Values estimated by a neural network for real and hypothetical materials (not calculations):

ML-r2SCAN+rVV10 run on amorphous Pd53Hf47 oxide (remark: a learned potential made the glass) finished: density = 7.9 g/cm³
ML-r2SCAN+rVV10 run on amorphous Bi24As30Se27Te19 (remark: a learned potential made the glass) finished: density = 5.7 g/cm³
ML-r2SCAN+rVV10 run on a-Y22.3La8.1Hf5.4Si2.7O61.6 (remark: a learned potential made the glass) finished: density = 5.9 g/cm³
ML-r2SCAN+rVV10 run on a-Al31.4Ta5.3La1.1O62.1 (remark: a learned potential made the glass) finished: density = 4.3 g/cm³
ML-r2SCAN+rVV10 run on amorphous Si76Ge24 oxide (remark: a learned potential made the glass) finished: density = 2.6 g/cm³
ML-DFT-r2SCAN run on niobium-cobalt-molybdenum-boron amorphous alloy (57 at.% Nb, 22 at.% Co, 6 at.% Mo and 15 at.% B) (remark: a learned potential made the glass) finished: density = 8.3 g/cm³
ML-r2SCAN+rVV10 run on amorphous hafnium-antimony-sulfur (47 at.% Hf, 16 at.% Sb and 37 at.% S) (remark: a learned potential made the glass) finished: density = 9.6 g/cm³
ML-r2SCAN+rVV10 run on amorphous zirconium-tellurium-sulfur (4 at.% Zr, 27 at.% Te and 69 at.% S) (remark: a learned potential made the glass) finished: density = 3.4 g/cm³
ML-r2SCAN+rVV10 run on a-Si19.7Nb10La7.4O37.7N25.2 (remark: a learned potential made the glass) finished: density = 4.4 g/cm³
ML-DFT-r2SCAN run on zirconium-tantalum amorphous alloy (64 at.% Zr and 36 at.% Ta) (remark: a learned potential made the glass) finished: density = 9.5 g/cm³
ML-DFT-r2SCAN run on titanium-cobalt-boron amorphous alloy (63 at.% Ti, 14 at.% Co and 23 at.% B) (remark: a learned potential made the glass) finished: density = 5.1 g/cm³
ML-r2SCAN+rVV10 run on a-Te14.3Ti9.3Ge9.7O66.7 (remark: a learned potential made the glass) finished: density = 4.7 g/cm³
ML-DFT-r2SCAN run on amorphous Fe34Co51Ta15 (remark: a learned potential made the glass) finished: density = 10.3 g/cm³
ML-r2SCAN+rVV10 run on amorphous Si70Ti13Al12Zr5 oxide (remark: a learned potential made the glass) finished: density = 2.5 g/cm³
ML-r2SCAN+rVV10 run on amorphous Ta52Mg40W8 oxide (remark: a learned potential made the glass) finished: density = 6.6 g/cm³
ML-r2SCAN+rVV10 run on amorphous Na37Se41Pb22 (remark: a learned potential made the glass) finished: density = 5.5 g/cm³